| compound | symmetry | case | theory | surface energy [J/m²] |
|---|---|---|---|---|
| tetragonal Zr3As (100) | P4_2/n | - | ML-r²SCAN | 1.81 |
| Zr2Pd2As3 | R-3m | (0001) surface | ML-r²SCAN | 0.64 |
| orthorhombic Nb3CP (110) | Cmcm | - | ML-r²SCAN | 2.23 |
| tetragonal W4Si3 (111) | P4/nmm | - | ML-r2SCAN+rVV10 | 2.75 |